1. SrMg2Bi2(10-11) on Cu3VS4(110): ML-r2SCAN+rVV10 with HSE06 band edges valence band offset of SrMg2Bi2 with respect to Cu3VS4 1.7 eV
2. triclinic AgNb4O18Y5 in No. 1: ML-r2SCAN meta-GGA clamped-ion permittivity ε_∞ computed with the r2SCAN functional 4.7
3. KNbO3/NaTaO3 heterojunction grown on LaScO3(001): an ML model of a dielectric-dependent hybrid+SOC (remark: this method failed a lab check) conduction band offset of NaTaO3 with respect to KNbO3 0.9 eV
4. Ag6Au2Zn in C2/m, Zn and Ag on each other's sites, charge: 0: ML-r2SCAN meta-GGA site-exchange energy for two neighboring atoms 0.0 eV
5. Sr3Sb on amorphous HfO2 with 7 O/nm² between them: ML-r2SCAN meta-GGA (remark: a learned potential made the glass) rigid work of separation 3.2 J m⁻²
6. amorphous Ge31Si18Se36Te15: an ML model of a learned potential density ρ 4.2 g/cm3
7. AlAs0.875Sb0.125/InSb on GaSb(001): ML-HSE06+SOC (remark: this method failed a lab check) valence band offset of AlAs0.875Sb0.125 with respect to InSb -1.0 eV
8. Pd2ZnSi3 in Fmmm: ML-r2SCAN meta-GGA room-temperature resistivity 24 micro-ohm cm
9. In0.3125Ga0.6875As/InAs0.625P0.375 on AlAs0.25Sb0.75(001): ML-HSE06+SOC (remark: this method failed a lab check) valence band offset of In0.3125Ga0.6875As with respect to InAs0.625P0.375 0.3 eV
10. rhombohedral Si2Ta3 in No. 166, (0001) face: ML-RPBE RPBE adsorption energy of H -0.7 eV
11. PbTiO3/KTa0.75Nb0.25O3 heterojunction grown on KTaO3(001): an ML model of a dielectric-dependent hybrid+SOC (remark: this method failed a lab check) conduction band offset of KTa0.75Nb0.25O3 with respect to PbTiO3 0.0 eV
12. orthorhombic O15Sb4Sn3 in No. 36: ML-r2SCAN meta-GGA formation energy from the elements -1.6 eV atom⁻¹